Machine-learning estimates, not calculations

estimated HSE06 run on monoclinic HfO2, substitutional Cd on the Hf sublattice paired with a Nb_Hf substitution finished: binding energy associated with Cd_Hf(-2) + Nb_Hf(+1) → Cd_Hf–Nb_Hf(-1) = 0.69 eV
ML-predicted HSE06 run on zinc-blende GaAs, Si at a site normally held by Ga next to a single Te atom replacing As finished: pair binding energy (Si_Ga(+1) + Te_As(+1) → Si_Ga–Te_As(+2)) = -0.51 eV
ML-estimated HSE06 run on sapphire (Al2O3), F substituting for O in the first coordination shell of an interstitial N atom finished: binding energy (positive if they attract) (F_O(+1) + N_i(+2) → F_O–N_i(+3)) = -0.57 eV
surrogate HSE06 run on wurtzite ZnO, complex of indium replacing a zinc atom and an Y_Zn substitution finished: binding energy evaluated at mid-gap = -0.46 eV
ML-HSE06 run on 4H-SiC, Ag_C-As_Si pair finished: binding energy (attraction positive) for Ag_C(0) + As_Si(+1) → Ag_C–As_Si(+1) = 0.8 eV
estimated DFT-HSE06 run on diamond cubic Si in Fd-3m, In on Si's site next to interstitial vanadium (V, which isn't a vacancy) finished: binding energy (positive if they attract) (Fermi level at the valence band's top) = 0.98 eV
ML-HSE06 run on crystalline InGaZnO4, with Ga and Zn ordered in rows, first-neighbour pair formed by the Al_Ga substitutional defect and a single Li interstitial finished: binding energy of the neutral pair = 0.02 eV
ML-predicted HSE06 run on tetragonal SrTiO3, one Ag atom in place of a host Sr atom and the Y-on-Sr substitution on neighbouring sites (remark: shallow levels aren't counted) finished: +2/+1 ionization level above the VBM = 0.43 eV
estimated HSE06 run on beta-Ga2O3 in C2/m, complex of Ga at an interstitial site and the Li interstitial at nearest-neighbour separation finished: pair binding energy for a Fermi level at the host's own trapped hole's level = -0.84 eV
ML-HSE06 run on monoclinic ZrO2, Be substituting for Zr next to substitutional Ga on the Zr sublattice finished: binding energy (positive if they attract) (Be_Zr(0) + Ga_Zr(-1) → Be_Zr–Ga_Zr(-1)) = 0.98 eV
ML-predicted r2SCAN run on C in Fd-3m, Ni on C moving with a neighbouring V_C in charge state 0, diamond-cubic finished: migration barrier = 7.78 eV
surrogate r2SCAN run on MgO in Fm-3m, As hopping via vacancies, rock-salt, on Mg's site, paired with a vacancy of Mg, charge -1 finished: activation energy for migration = 2.42 eV
ML-estimated r2SCAN run on rutile TiO2, O-site As with an adjacent O vacancy with charge -1 finished: energy barrier for diffusion (excluding formation) = 2.53 eV
ML-estimated HSE06 run on zinc-blende GaP, one Li atom in an interstitial position as a nearest neighbour of interstitial Ni finished: binding energy (positive if they attract) (between neutral defects) = 0.16 eV
surrogate HSE06 run on sinoite (Si2N2O), Te-on-N substitution and In substituting for Si side by side finished: binding energy, neutral complex from neutral partners = 5.56 eV
surrogate HSE06 run on cuprite (Cu2O), nearest-neighbour pair of the Cr interstitial and a single Co interstitial finished: binding energy of the pair in charge state +2 = -0.2 eV
ML-estimated HSE06 run on w-AlN, Na interstitial beside Sn in place of one Al atom (remark: shallow levels aren't counted) finished: +2/0 level relative to the VBM = 3.76 eV
ML-estimated r2SCAN run on InGaAs2 in P-4m2, interstitial Sn atoms in charge state 0, ordered zinc-blende finished: migration barrier = 0.56 eV
ML-HSE06 run on cubic InP in F-43m, Cd_In-I_P complex finished: equilibrium binding energy at the valence band's top = 0.87 eV
ML-predicted HSE06 run on cubic Y2O3 in Ia-3, nearest-neighbor pair of interstitial Ni and Hf at an Y site finished: defect-pair binding energy for Hf_Y(0) + Ni_i(-1) → Hf_Y–Ni_i(-1) = 0.67 eV
ML-estimated HSE06 run on α-quartz SiO2 in P3221, As substituting for Si next to interstitial N (remark: shallow levels aren't counted) finished: transition level below conduction band (+2/+1) = 7.06 eV
ML-predicted HSE06 hybrid DFT run on tungstenite (tungsten disulphide) in P63/mmc, no. 194, Mo-on-W substitution paired with interstitial vanadium finished: pair binding energy for (Mo_W–vanadium_i)⁺¹ from Mo_W⁰ + vanadium_i⁺¹ (positive means attraction) = 0.05 eV
surrogate HSE06 run on bulk hexagonal BN, Li on B's site next to Sb on B's site (remark: shallow levels aren't counted) finished: -1/-2 level, VBM-referenced = 4.05 eV
estimated HSE06 run on tetragonal rutile SnO2, Cu_i-Cu_i pair finished: binding energy associated with Cu_i(+1) + Cu_i(+1) + e⁻ → Cu_i–Cu_i(+1) = 0.24 eV